Machine-learning estimates, not calculations

According to estimated r2SCAN+rVV10, HfB2(10-11) deposited on TbZn(110) has a work per unit area to separate the interface into two free surfaces of 2.95 J m-2.
According to estimated r2SCAN+rVV10, TlBiTe2(10-14) deposited on TeO3(10-11) has a work per unit area to separate the interface into two free surfaces of 1.37 J m-2.